A fitted model's guesses (not first-principles results)

crystal & symmetry & system & theory & surface energy per unit area [J/m2] \\
\hline
Ca2Mn3O8 & C2/m & (110) surface & ML-r²SCAN & 1.17 \\